Compound  Symmetry  Theory  Result
PbZn3S4  Pm  ML-r²SCAN+rVV10  formation enthalpy -0.81 eV per atom
Ni2As  Cmc21  ML-r2SCAN  estimated band gap Eg 0.00 eV
TaMnAl11Cu2Rh3  P2/m  ML-r2SCAN  plasma energy ħω_p 2.94 eV
CsSi6Nb24Se24  P2/m  ML-r²SCAN+rVV10  estimated band gap Eg 0.00 eV